Values estimated by a neural network for known or invented materials.

We ran ML-r2SCAN on the (010) surface of TiSiO4 (Cm) (from the bulk band edges) and found that its valence band maximum below the vacuum level is 8.43 eV.

When the (10-1) surface of InP3O11 (C2/c) (from the bulk band edges) is calculated with ML-r2SCAN+U, the valence band maximum below the vacuum level is 9.18 eV.

When the (01-1) face of Na8Be2Rh3F21 (P1, no. 1) (from the bulk band edges) is calculated with ML-HSE06, the valence band maximum below the vacuum level is 7.17 eV.

When the (10-11) face of Fr2AgGa3F12 (R-3m, no. 166) (from the bulk band edges) is calculated with ML-HSE06, the valence band maximum below the vacuum level is 7.35 eV.

When the (02-21) face of YCdInGa2SiTe8 (R3m, no. 160) (from the bulk band edges) is calculated with ML-r2SCAN+rVV10, the valence band maximum below the vacuum level is 5.05 eV.

We ran ML-r2SCAN on the (0001) face of Ba5Ta4O15 (P-3c1, no. 165) (from the bulk band edges) and found that its valence band maximum below the vacuum level is 5.23 eV.

We ran ML-HSE06 on the (010) face of Hg2GeSe4 (Pc, no. 7) (from the bulk band edges) and found that its valence band maximum below the vacuum level is 6.15 eV.

We ran ML-HSE06 on the (010) surface of Mg2Ti4O9Cl2 (C2/m) (from the bulk band edges) and found that its valence band maximum below the vacuum level is 8.30 eV.

We ran ML-HSE06 on the (0001) face of Rb2MoF6 (P-3m1, no. 164) (from the bulk band edges) and found that its valence band maximum below the vacuum level is 5.37 eV.

We ran ML-HSE06 on the (101) face of Lu2FeTiO6 (P-1, no. 2) (from the bulk band edges) and found that its valence band maximum below the vacuum level is 4.72 eV.

We ran ML-HSE06 on the (20-1) surface of BaCu2F8 (C2) (from the bulk band edges) and found that its valence band maximum below the vacuum level is 10.57 eV.

When the (210) face of Pr4SiGe3N12 (P213, no. 198) (from the bulk band edges) is calculated with ML-HSE06 (remark: 4f levels left out), the valence band maximum below the vacuum level is 5.08 eV.

When the (001) face of LiYNiWO6 (P21/m, no. 11) (from the bulk band edges) is calculated with ML-HSE06, the valence band maximum below the vacuum level is 6.70 eV.

When the (01-1) face of zinc aluminum sulfide (P1, no. 1) (from the bulk band edges) is calculated with ML-r2SCAN, the valence band maximum below the vacuum level is 7.24 eV.

When the (20-1) surface of Na2UTe2O10 (C2/m) (from the bulk band edges) is calculated with ML-HSE06, the valence band maximum below the vacuum level is 8.59 eV.

When the (100) face of RbInCl2F2 (P4/mmm, no. 123) (from the bulk band edges) is calculated with ML-r2SCAN, the valence band maximum below the vacuum level is 7.69 eV.

We ran ML-r2SCAN on the (101) face of At2GeO3 (C2/m, no. 12) (from the bulk band edges) and found that its valence band maximum below the vacuum level is 5.48 eV.

When the (10-1) face of C13H13NO2 (P21, no. 4) (from the bulk band edges) is calculated with ML-HSE06, the valence band maximum below the vacuum level is 5.99 eV.

When the (0001) face of CaAg2S2 (P-3m1, no. 164) (from the bulk band edges) is calculated with ML-r2SCAN, the valence band maximum below the vacuum level is 5.03 eV.

We ran ML-r2SCAN+rVV10 on the (11-3) face of ordered Cd0.875Mg0.125S (Cm, no. 8) (from the bulk band edges) and found that its valence band maximum below the vacuum level is 6.41 eV.

When the (211) face of Co5GaS8 (F-43m, no. 216) (from the bulk band edges) is calculated with ML-HSE06, the valence band maximum below the vacuum level is 6.18 eV.

We ran ML-HSE06 on the (10-17) face of CsGaO2 (R-3m, no. 166) (from the bulk band edges) and found that its valence band maximum below the vacuum level is 4.13 eV.

When the (100) face of o-trizirconium tetranitride (from the bulk band edges) is calculated with ML-r2SCAN, the valence band maximum below the vacuum level is 5.22 eV.

When the (110) face of neodymium hafnium oxide pyrochlore (from the bulk band edges) is calculated with ML-r2SCAN (remark: 4f levels left out), the valence band maximum below the vacuum level is 5.52 eV.